These calculated values have been blurred a little, so none is exact

approximate r2SCAN gives S migration by the vacancy mechanism in Si (Fd-3m) (diamond-cubic, on Si's site, paired with a vacancy of Si, charge 0) (remark: By r2SCAN's final energies the form with 2 unpaired electrons is 0.03 eV lower, but its own barrier failed a test; By HSE06's final energies the form with 2 unpaired electrons is 0.12 eV lower, but its own barrier failed a test) an activation energy for migration (in all three dimensions) of 2.54 eV.

approximate r2SCAN predicts that Cl migration by the interstitial mechanism in BN (P63/mmc) (hexagonal, charge +1) (remark: The lowest form's or the saddle's largest moves, in the smaller cell and then in HSE06, add up to over 0.8 Å, so HSE06's value is less sure) has a migration enthalpy (within the (0 0 1) plane) of 0.18 eV.

approximate r2SCAN predicts that hydrogen migration by the interstitial mechanism in HfO2 (Pca21) (polar orthorhombic, charge -1) has a migration enthalpy (along [1 0 0]) of 0.69 eV.

approximate r2SCAN gives interstitial Ge carrying total charge +4 in bixbyite In2O3 (remark: r2SCAN's barrier changed by -0.67 eV from the smaller supercell to the larger, so it may not be converged in the cell's size) an energy barrier for diffusion (excluding formation) (in all three dimensions) of 1.32 eV.

approximate r2SCAN predicts that Li atom at an interstitial site in the +1 charge state in AlAs (zinc-blende) has a migration barrier (in all three dimensions) of 0.17 eV.

approximate HSE06 gives N in interstitial configuration in charge state +3 in rutile TiO2 a kinetic barrier to long-range diffusion (in all three dimensions) of 1.84 eV.

approximate HSE06 predicts that Zr(i) in charge state +4 in SiC (4H) has a rate-limiting migration barrier (within the (0 0 1) plane) of 1.41 eV.

approximate HSE06 predicts that Fe in interstitial configuration with charge +3 in LiTaO3 (rhombohedral, unpaired electrons: 5) (remark: If the spin changes on the way, to 3 unpaired electrons, the barrier in r2SCAN could be as low as 2.51 eV) has a migration energy (in all three dimensions) of 2.46 eV.

approximate r2SCAN gives As_int carrying total charge -1 in Si2N2O (orthorhombic) a kinetic barrier to long-range diffusion (along [0 0 1]) of 1.11 eV.

approximate r2SCAN gives Zr_i(+2) in wurtzite AlN a migration barrier (within the (0 0 1) plane) of 1.46 eV.

approximate r2SCAN gives Si_int^+2 in wurtzite GaN (remark: In r2SCAN a form with the displaced host atom further from the guest, or the host further rearranged, lies up to 0.3 eV below the lowest compact form) a diffusion barrier (within the (0 0 1) plane) of 1.55 eV.

approximate r2SCAN gives manganese hopping via vacancies in W (Im-3m) (bcc, on W's site, paired with a vacancy of W) a hopping barrier for long-range diffusion (in all three dimensions) of 1.38 eV.

approximate HSE06 gives Li migration by the interstitial mechanism in ZrSiO4 (I41/amd) (zircon-type, charge +1) an energy barrier for diffusion (excluding formation) (along [0 0 1]) of 0.18 eV.

approximate r2SCAN gives magnesium migration by the vacancy mechanism in Pt (Fm-3m) (fcc, on Pt's site, paired with a vacancy of Pt) a migration barrier (in all three dimensions) of 1.39 eV.

approximate r2SCAN predicts that the Nb_Ni-V_Ni pair in NiSi (orthorhombic) has a migration enthalpy (along [0 1 0]) of 2.12 eV.

approximate HSE06 predicts that F on interstitial sites with charge +1 in GeO2 (α-quartz) has a migration barrier (along [0 0 1]) of 1.57 eV.

approximate HSE06 gives P on interstitial sites in the +3 charge state in rock-salt MgO a rate-limiting migration barrier (in all three dimensions) of 2.12 eV.

approximate r2SCAN gives Sc_Zn bound to a nearest-neighbour Zn vacancy, q = -1 in ZnTe (zinc-blende) a migration barrier (in all three dimensions) of 1.58 eV.

approximate r2SCAN predicts that interstitially diffusing Ni in charge state +2 in La2O3 (hexagonal, unpaired electrons: 2) (remark: The lowest form's or the saddle's largest moves, in the smaller cell and then in HSE06, add up to over 0.8 Å, so HSE06's value is less sure) has a migration barrier (within the (0 0 1) plane) of 1.07 eV.

approximate HSE06 gives Co in interstitial configuration with charge 0 in SiGe, ordered as zinc blende (the real alloy is random) (unpaired electrons: 1) (remark: The lowest form's or the saddle's largest moves, in the smaller cell and then in HSE06, add up to over 0.8 Å, so HSE06's value is less sure; In HSE06 the form with 3 unpaired electrons is 0.11 eV lower, and its own barrier is 0.89 eV) a rate-limiting migration barrier (in all three dimensions) of 0.42 eV.

approximate r2SCAN predicts that Zn_Co + V_Co complex in fluorite-type CoSi2 has a migration barrier (in all three dimensions) of 3.39 eV.

approximate r2SCAN predicts that Ni on the Zn site paired with a Zn vacancy, q = -2 in ZnS (zinc-blende, unpaired electrons: 2) has a migration barrier (in all three dimensions) of 1.14 eV.

approximate HSE06 predicts that mobile interstitial Ru carrying total charge +1 in orthorhombic YF3 (unpaired electrons: 1) has a migration enthalpy (along [0 1 0]) of 1.34 eV.

approximate r2SCAN gives Ti_Zn + V_Zn complex in the 0 charge state in ZnSe (zinc-blende) a kinetic barrier to long-range diffusion (in all three dimensions) of 1.59 eV.